Values estimated by a neural network for materials that may not exist:

Crystal; Symmetry; Functional; Result
magnesium scandium boride (Mg4ScB3); I41/amd, #141; ML-DFT-r2SCAN; average linear thermal expansivity at room temperature 14 ppm/°C
CsYSc4Hf2N8; R-3m, #166; ML-r2SCAN, quasi-harmonic to first order; average linear CTE at room temperature (r2SCAN) 9 ppm/°C
Ta5ZnGeB4W3; P31m, #157; ML-DFT-r2SCAN; average linear thermal expansivity at room temperature 6 ppm/°C
intermetallic Ti2ZnGa10Ni2; Amm2, #38; ML-r2SCAN, quasi-harmonic to first order; average linear CTE at room temperature (r2SCAN) 15 ppm/°C
K2Th2As3; R-3m; ML-r2SCAN, quasi-harmonic to first order; average linear CTE at room temperature (r2SCAN) 16 ppm/°C
magnesium zinc telluride (Mg7ZnTe8); F-43m, #216; ML-r2SCAN+rVV10; average linear thermal expansivity at room temperature 6 ppm/°C
Ba2Sr4Mn2As2S9; Cmcm; ML-DFT-r2SCAN; average linear thermal expansivity at room temperature 17 ppm/°C
barium tin oxide (Ba2SnO4); P21/c, #14; ML-r2SCAN, quasi-harmonic to first order; average linear CTE at room temperature (r2SCAN) 12 ppm/°C
intermetallic YMgFe4; F-43m, #216; ML-r2SCAN, quasi-harmonic to first order; average linear CTE at room temperature (r2SCAN) 15 ppm/°C
Ti2GeAl3; Pmmn, #59; ML-DFT-r2SCAN; average linear thermal expansivity at room temperature 10 ppm/°C
strontium cobalt rhodium silicide (SrCoRhSi2); Pc, #7; ML-r2SCAN, quasi-harmonic to first order; average linear CTE at room temperature (r2SCAN) 10 ppm/°C
Lu3S4; I-43d; ML-r2SCAN, quasi-harmonic to first order; average linear CTE at room temperature (r2SCAN) 18 ppm/°C